compound; method; remark; work of separation [J/m^2]
bilayer Ti2AsSe2; ML-r2SCAN+rVV10; this method failed a lab check; 0.373
bilayer ScO(OH); ML-r2SCAN+rVV10; this method failed a lab check; 0.713
Zn2In2Se5 (2L); ML-r2SCAN+rVV10; this method failed a lab check; 0.379
NaCuAsO3F(OH) (2L); ML-r2SCAN+rVV10; this method failed a lab check; 0.570
bilayer TlGeTe3; ML-r2SCAN+rVV10; this method failed a lab check; 0.318
BiBr3 (2L); ML-r2SCAN+rVV10; this method failed a lab check; 0.179
Ti5P2Te4 (2L); ML-r2SCAN+rVV10; this method failed a lab check; 0.379
MoZnTeO6 (2L); ML-r2SCAN+rVV10; this method failed a lab check; 0.539
bilayer BaEu2O4; ML-r2SCAN+rVV10; this method failed a lab check; 0.422
PdTeBr (2L); ML-r2SCAN+rVV10; this method failed a lab check; 0.380
NaB(OH)4 (2L); ML-r2SCAN+rVV10; this method failed a lab check; 0.563
Mg2Al2Se5 (2L); ML-r2SCAN+rVV10; this method failed a lab check; 0.239
bilayer SnSeS; ML-r2SCAN+rVV10; this method failed a lab check; 0.250
CoO(OH) (2L); ML-r2SCAN+rVV10; this method failed a lab check; 0.877
CoGe2 (2L); ML-r2SCAN+rVV10; this method failed a lab check; 0.479
AgPH2O2 (2L); ML-r2SCAN+rVV10; this method failed a lab check; 0.233